## amorphous Sb55Al35Y10 oxide
ML-r2SCAN results
remark: a learned potential made the glass
predicted gap with tail states: 2.89 eV

## non-crystalline SiLaOxNy (Si:La = 82:18, O:N = 64:36)
ML-r2SCAN results
remark: a learned potential made the glass
predicted gap with tail states: 3.32 eV

## non-crystalline SiLaMgOxNy (Si:La:Mg = 56:29:15, O:N = 86:14)
ML-r2SCAN results
remark: a learned potential made the glass
predicted gap with tail states: 3.64 eV

## non-crystalline Ga53Se39Te8
ML-r2SCAN+D3 results
remark: a learned potential made the glass
predicted energy gap excluding band tails: 1.82 eV

## non-crystalline Si0.86Mg0.14O1.86
ML-r2SCAN results
remark: a learned potential made the glass
predicted gap with tail states: 4.68 eV

## non-crystalline Si0.52La0.41Al0.07O1.76
ML-HSE06 results
remark: a learned potential made the glass
predicted gap with tail states: 5.76 eV

## non-crystalline Y0.49Si0.37Ta0.14O1.825
ML-HSE06 results
remark: a learned potential made the glass
predicted gap with tail states: 5.33 eV

## non-crystalline SiTaOxNy (Si:Ta = 82:18, O:N = 95:5)
ML-r2SCAN results
remark: a learned potential made the glass
predicted gap with tail states: 3.29 eV

## amorphous Si52Ta31Y17 oxynitride with 40% N
ML-HSE06 results
remark: a learned potential made the glass
predicted gap with tail states: 3.54 eV

## non-crystalline As38Ga14Se48
ML-r2SCAN+D3 results
remark: a learned potential made the glass
predicted energy gap excluding band tails: 1.56 eV

## non-crystalline Al0.62Ta0.24Si0.14O1.81
ML-HSE06 results
remark: a learned potential made the glass
predicted gap with tail states: 5.06 eV

## amorphous Ta46Si34Mg20 oxide
ML-HSE06 results
remark: a learned potential made the glass
predicted gap with tail states: 4.94 eV

## non-crystalline Ga18S34Se22Si26
ML-r2SCAN+D3 results
remark: a learned potential made the glass
predicted energy gap excluding band tails: 2.08 eV

## non-crystalline Ga18S82
ML-r2SCAN+D3 results
remark: a learned potential made the glass
predicted energy gap excluding band tails: 1.67 eV

## non-crystalline La0.53Si0.4Al0.07O1.7
ML-HSE06 results
remark: a learned potential made the glass
predicted gap with tail states: 5.61 eV

## amorphous Ga27Sb8Te65
ML-HSE06 results
remark: a learned potential made the glass
predicted energy gap excluding band tails: 1.46 eV

## non-crystalline Te0.79Ti0.21O2
ML-r2SCAN results
remark: a learned potential made the glass
predicted gap with tail states: 2.31 eV

## non-crystalline Sc0.5Si0.5O1.75
ML-r2SCAN results
remark: a learned potential made the glass
predicted gap with tail states: 4.27 eV

## non-crystalline Ta0.58Al0.33Si0.09O2.125
ML-HSE06 results
remark: a learned potential made the glass
predicted gap with tail states: 4.79 eV

## non-crystalline SiLaOxNy (Si:La = 64:36, O:N = 78:22)
ML-HSE06 results
remark: a learned potential made the glass
predicted gap with tail states: 4.56 eV

## non-crystalline Ti0.81Si0.1Y0.09O1.955
ML-r2SCAN results
remark: a learned potential made the glass
predicted gap with tail states: 2.86 eV

## amorphous Si41La34Y25 oxynitride with 28% N
ML-r2SCAN results
remark: a learned potential made the glass
predicted gap with tail states: 3.20 eV

## non-crystalline Ta0.49Al0.41Si0.1O2.04
ML-HSE06 results
remark: a learned potential made the glass
predicted gap with tail states: 4.86 eV

## non-crystalline AlSrOxNy (Al:Sr = 67:33, O:N = 68:32)
ML-HSE06 results
remark: a learned potential made the glass
predicted gap with tail states: 3.37 eV